Properties predicted by machine learning for known or invented materials:

Calculations on Li(110)/Sr2TiO4(001) (K2NiF4 type) with ML-r2SCAN+rVV10 (remark: this method failed a lab check) yield a reversible work per unit area to separate the interface into two free surfaces of 1.06 J/m^2. With ML-DFT-r2SCAN, we obtain for the (001) surface of KGdMo2O8 (P-1) (from the bulk band edges) an E_vac − E_VBM of 6.10 eV. With ML-r2SCAN+U, we obtain for the (0001) surface plane of KMnScF6 (P-31c) a surface energy per unit area of 0.28 J/m^2. Calculations on the (10-14) surface plane of Ge2Si4As (P-3m1) with ML-DFT-r2SCAN yield an E_vac − E_VBM of 4.96 eV.